* N₄Sc₅Zr(0001) surface (P-3m1, No. 164): ML-r2SCAN r²SCAN adsorption energy of O -3.88 eV
* CsHgSb(111) surface (I4/mmm, No. 139): ML-r2SCAN r²SCAN adsorption energy of O 0.93 eV
* Ta4BeSiAsC2 (P63/mmc), (11-24) surface: ML-RPBE CO adsorption energy (RPBE) -1.42 eV
* MoNp₄Se₃(111) surface (Pm-3m, No. 221): ML-RPBE DFT-RPBE adsorption energy E_ads of N -1.76 eV
* Sc3Ga3CoNi2Ir3 (F222), (012) surface: an ML model of the study of adsorption in HSE06+D4 (starting from r²SCAN's structures) ΔE_ads(COOH) at the HSE06-D4 level -2.50 eV
* In₈O₈Pt(100) surface (Fm-3m, No. 225): an ML model of the study of adsorption in HSE06 (starting from r²SCAN's structures) adsorption energy E_ads of CO calculated with the HSE06 hybrid functional -0.72 eV
* ScPt (Cmcm), (111) surface: ML-RPBE DFT-RPBE adsorption energy E_ads of H -0.34 eV
* Ru₃Sc₂Ti₂(40-3) surface (C2/m, No. 12): an ML model of the study of adsorption in HSE06+D4 (starting from r²SCAN's structures) ΔE_ads of H (HSE06-D4) -1.29 eV